Crystal & Symmetry & Theory & B$_{0}$ [GPa] \\
\hline
Mg13Zn2Pt4Rh12 & R-3m & ML-r2SCAN+rVV10 & 146 \\